## monolayer WSi2N4 on a ZrN(100) electrode
ML-r2SCAN+rVV10 with HSE06 band edges results
remark: this method failed a lab check
electron barrier: -0.05 eV

## monoclinic Na2RaSiO4 (Cm)
ML-r2SCAN results
hole mass: 4.7 m_e